# Neural-network predictions for real and hypothetical materials (not first-principles results)

Calculations on Mo2LaNaO8 [I-4] with ML-DFT (r2SCAN) yield a hole mass (in the ab plane) of 2.51 m_e.
With ML-r2SCAN+rVV10, we obtain for RbLiTl2Cl8 [I-4] a hole mass (in the ab plane) of 7.4 m_e.
Calculations on GaScS3 [P6_1] with ML-r2SCAN+rVV10 yield a hole mass (in the ab plane) of 2.09 m_e.
Calculations on MgMnCoF6 [P-31c] with ML-r2SCAN+U yield a hole mass (in the ab plane) of 10.4 m_e.